Estimates for ideal, clean interfaces

## C2/c BiO2(111) on R-3m RbTmO2(10-14)
ML-r²SCAN+rVV10 results
work of separation: 1.34 J/m²

## cubic PrMg (110) on a rhombohedral KHoS₂ (0001) substrate
ML-r²SCAN+rVV10 results
remark: this method failed a lab check: work of separation
work of separation: 0.12 J/m²